According to ML-r²SCAN+rVV10, Fm-3m Ag(111) on Pnma CaSc2O4(100) (remark: this method failed a lab check) has a work of separation of 0.73 J/m².

At the ML-r²SCAN+rVV10 level, body-centered tetragonal Pa(101)/bct In(110) (remark: this method failed a lab check) shows a work of separation of 2.18 J/m².

According to ML-r²SCAN+rVV10, orthorhombic GdAlO3(001)/rhombohedral Pt3Te4(0001) (remark: this method failed a lab check) has a work of separation of 0.52 J/m².

According to ML-r²SCAN+rVV10, hexagonal MoP(10-11)/zinc-blende BN(111)A, lattice match 2 (remark: this method failed a lab check) has a work of separation of 3.44 J/m².

At the ML-r²SCAN+rVV10 level, Cmce P(010) on P63/mmc MoSe2(0001), fit 2 (remark: this method failed a lab check) shows a work of separation of 0.32 J/m².

According to ML-r²SCAN+rVV10, orthorhombic ScSi(010)/ReO3-type UO3(100) (remark: this method failed a lab check) has a work of separation of 2.45 J/m².

According to ML-r²SCAN+rVV10, orthorhombic Y3Ge4(001)/B2 ThTe(110), lattice match 3 (remark: this method failed a lab check) has a work of separation of 1.75 J/m².

At the ML-r²SCAN+rVV10 level, Fm-3m KCl(100) on I4mm Pb2ZrTiO6(100) [perovskite (110)] (remark: this method failed a lab check) shows a work of separation of 0.59 J/m².

According to ML-r²SCAN+rVV10, cubic PbSe(111)/rhombohedral BiFeO3(11-20) (remark: this method failed a lab check) has a work of separation of 0.59 J/m².

According to ML-r²SCAN+rVV10, P-Ti3AlC(100)/orthorhombic BaPd(010) (remark: this method failed a lab check) has a work of separation of 1.46 J/m².

At the ML-r²SCAN+rVV10 level, rhombohedral Bi(0001)/tetragonal Ba4Sb2O(001) (remark: this method failed a lab check) shows a work of separation of 0.47 J/m².

At the ML-r²SCAN+rVV10 level, orthorhombic AlInN2(010) [wurtzite (10-10)]/cubic BaS(100) (remark: this method failed a lab check) shows a work of separation of 0.82 J/m².